Machine-learning estimates, not calculations

Crystal & Functional & Work of interfacial separation [J/m^2] \\
\hline
Pm-3m BaNbO3(100) on P4/mmm MnPt(101) & ML-estimated r2SCAN+rVV10 & 1.98 \\